{"compound": "a-HfSiO4 with a Rh3Ru overlayer", "method": "ML-r2SCAN", "remark": "a learned potential made the glass", "unrelaxed W_sep [J/m2]": 0.94}